Machine-learning estimates, not calculations

| crystal | functional | remark | ideal work of separation [J m⁻²] |
|---|---|---|---|
| film of Rh (111) [Fm-3m] on BaTe3 (100) [P-421m] | ML-r2SCAN+rVV10 | this method failed a lab check: work of separation | 2.12 |
| Ce (001) bonded to TaC (110) | ML-r2SCAN+rVV10 | this method has passed no lab check, and failed one on pairs that react | 4.5 |
| film of TiNiSn (110) [F-43m] on Na2S5 (110) [Pnma] | ML-r2SCAN+rVV10 | - | 2.21 |
| Pnma PtSi(011) on Fm-3m TbAs(100) | ML-r2SCAN+rVV10 | - | 1.47 |
| film of Ag2BaGeS4 (001) [I-42m] on SnO2 (100) [P42/mnm] | ML-r2SCAN+rVV10 | - | 0.63 |
| film of NbN (100) [Fm-3m] on BaNiF6 (10-10) [R-3m] | ML-r2SCAN+rVV10 | this method failed a lab check: work of separation | 2.85 |
| film of CoSi (110) [P213] on ZnSnSb2 (110) [I-42d] | ML-r2SCAN+rVV10 | this method failed a lab check: work of separation | 1.49 |
| P4/mmm K2PdCl4(001) on Fm-3m PbSe(100) | ML-r2SCAN+rVV10 | - | 0.21 |
| film of SrAg5 (0001) [P6/mmm] on MgTiO3 (0001) [R-3] | ML-r2SCAN+rVV10 | this method failed a lab check: work of separation | 1.2 |
| film of Sn (110) [I41/amd] on Ra (110) [Im-3m] | ML-r2SCAN+rVV10 | - | 1.57 |
| film of Ta6S (001) [C2/c] on Ti5Te4 (100) [I4/m] | ML-r2SCAN+rVV10 | - | 1.84 |
| film of Tc (0001) [P63/mmc] on AgBr (100) [Fm-3m] | ML-r2SCAN+rVV10 | this method failed a lab check: work of separation | 1.66 |